## amorphous Ti68Ca28B4
ML-r2SCAN meta-GGA results
remark: a learned potential made the glass; the modulus is about 15% above a fully relaxed glass's
Young's modulus (Y): 43.8 GPa

## amorphous Si59Ti17Ni12B12 oxide
ML-r2SCAN+rVV10 results
remark: a learned potential made the glass
Young's modulus (Y): 59 GPa

## amorphous Sn-Si-Mg-Ga-O (cation ratio Sn:Si:Mg:Ga = 43:36:13:8)
ML-r2SCAN+rVV10 results
remark: a learned potential made the glass
Young's modulus (Y): 97 GPa

## amorphous Zr-Nb-La-O (cation ratio Zr:Nb:La = 67:25:8)
ML-r2SCAN+rVV10 results
remark: a learned potential made the glass
Young's modulus (Y): 119 GPa